Wherever a method is named below, the value is a machine-learned estimate of what it would give, not a calculation or measurement. Some random noise has been added.

When the first-neighbour pair formed by Zr at an interstitial site and the Sc_Mo substitutional defect in bulk 2H-MoS2 (remark: all defects neutral) is treated with estimated HSE06, the pairwise binding energy is 2.2 eV.
Applied to C (Fd-3m) containing the Ni interstitial and an extra vanadium atom between lattice sites as nearest neighbours, estimated HSE06 gives the pair binding strength (energy by which the neutral pair lies below its separate neutral constituents) as about 4.11 eV.
Turning to a pair of adjacent defects in InGaAs2 (P-4m2) comprising La substituting for Ga and substitutional Na on the Ga site, the estimated HSE06 pair binding energy (energy of the isolated neutral defects minus that of the neutral pair) amounts to about 0.2 eV.
Estimated HSE06 predicts the pair binding energy (energy of the isolated neutral defects minus that of the neutral pair) for the nearest-neighbour pair of O substituting for Se and the Au-on-W substitution in bulk 2H-WSe2 to be 0.15 eV.
